Estimated by a model fitted to DFT

crystal; space group; system; theory; result
3C-CSi; -; Si-vacancy-assisted migration of Si-site Ba, q = +2; estimated HSE; migration barrier 6.11 eV
monoclinic HfO2; #14; Li-Cr pair (Li(i)–Cr(i)); ML-HSE; association energy (Cr(i)^{••} + Li(i)^{•} ⇌ (Cr(i)-Li(i))^{•••}, positive if bound) -0.22 eV
hexagonal GaN; -; Ga-Ta pair (Ga(i)–Ta(Ga)); surrogate HSE; association energy (n-type limit, EF = Ec, positive if bound) 1.55 eV